| Compound | Symmetry | Case | Method | Result |
|---|---|---|---|---|
| CGT | No. 148 | T/K = 300 | ML-r2SCAN+rVV10 | k_L (no isotope scattering) 8.9 W/(m K) |
| Zn3Sb2P4 | Pc | temperature: 300 | ML-r2SCAN | κ_L (avg., isotopically pure, 300 K, r2SCAN-BTE) 7.1 W/(m K) |
| NaTbHf2F12 | No. 147 | temperature: 300 | ML-r2SCAN | κ_L (avg., isotopically pure, 300 K, r2SCAN-BTE) 1.24 W/(m K) |
| C8H8ClNO | No. 9 | T/K = 300 | ML-r2SCAN | k_L (no isotope scattering) 1.40 W/(m K) |
| RbB4CN3 | No. 187 | T/K = 300 | ML-r2SCAN+rVV10 | k_L (no isotope scattering) 56 W/(m K) |
| BiGa3O6 | No. 11 | - | ML-r2SCAN+rVV10 | κ_L (avg., isotopically pure, 300 K, r2SCAN-BTE) 2.86 W/(m K) |
| MgZnGe2O6 | C2/c | at 300 K | ML-r2SCAN | k_L (no isotope scattering) 6.2 W/(m K) |
| ReTcSe2S2 | No. 2 | temperature: 300 | ML-r2SCAN+rVV10 | κ_L (avg., isotopically pure, 300 K, r2SCAN-BTE) 30.5 W/(m K) |
| TlAsO2 | No. 40 | T/K = 300 | ML-r2SCAN | k_L (no isotope scattering) 0.86 W/(m K) |
| Ba2CuAsO | No. 1 | - | ML-r2SCAN+rVV10 | κ_L (avg., isotopically pure, 300 K, r2SCAN-BTE) 1.81 W/(m K) |
| K3Bi2NpTe6 | No. 12 | - | ML-r2SCAN+rVV10 | κ_L (avg., isotopically pure, 300 K, r2SCAN-BTE) 1.20 W/(m K) |
| Rb2NaWF6 | No. 225 | T/K = 300 | ML-r2SCAN+U | k_L (no isotope scattering) 1.37 W/(m K) |
| CsMgAsCl3F3 | No. 4 | - | ML-r2SCAN+rVV10 | κ_L (avg., isotopically pure, 300 K, r2SCAN-BTE) 0.55 W/(m K) |
| LaZr2F11 | Ibam | at 300 K | ML-r2SCAN | k_L (no isotope scattering) 1.14 W/(m K) |
| Ba15Mg4Ti9O37 | No. 166 | temperature: 300 | ML-r2SCAN | κ_L (avg., isotopically pure, 300 K, r2SCAN-BTE) 2.41 W/(m K) |
| Cs2CuP16 | P42/nbc | - | ML-r2SCAN+rVV10 | κ_L (avg., isotopically pure, 300 K, r2SCAN-BTE) 0.62 W/(m K) |
| cobalt tantalate | No. 150 | T/K = 300 | ML-r2SCAN+U | k_L (no isotope scattering) 6.1 W/(m K) |
| zinc diphosphide | No. 33 | - | ML-r2SCAN | κ_L (avg., isotopically pure, 300 K, r2SCAN-BTE) 20.5 W/(m K) |
| RaMgF4 | No. 36 | T/K = 300 | ML-r2SCAN | k_L (no isotope scattering) 1.64 W/(m K) |
| ScMoN3 | No. 11 | T/K = 300 | ML-r2SCAN | k_L (no isotope scattering) 14.9 W/(m K) |
| MgGa2Te3Se | No. 1 | T/K = 300 | ML-r2SCAN+rVV10 | k_L (no isotope scattering) 5.1 W/(m K) |
| BeIn2PSe2 | Amm2 | - | ML-r2SCAN | κ_L (avg., isotopically pure, 300 K, r2SCAN-BTE) 6.9 W/(m K) |
| Sr5Br8Cl2 | No. 85 | T/K = 300 | ML-r2SCAN+rVV10 | k_L (no isotope scattering) 0.78 W/(m K) |
| Rb2K2ZrPo4 | No. 7 | temperature: 300 | ML-r2SCAN | κ_L (avg., isotopically pure, 300 K, r2SCAN-BTE) 0.240 W/(m K) |